Formula, Symmetry, System, Method, Result
Ba1 La4 O15 Ti4, "P3c1, no. 158", -, "ML-r2SCAN, quasi-harmonic to first order", mean linear thermal expansion at 300 K by r2SCAN 11.2 10⁻⁶/K
beta-tungsten, -, isolated P impurity, ML-r2SCAN, heat of solution from its element 0.88 eV